compound	theory	remark	ideal work of separation (W_sep) [J/m^2]
P63/mmc AgCoO2(10-10) on P-421m BaSe3(100)	ML-r²SCAN+rVV10	this method failed a lab check	0.73
hexagonal GaS(0001)/cubic Ge(111) stack	ML-r²SCAN+rVV10	this method failed a lab check	0.34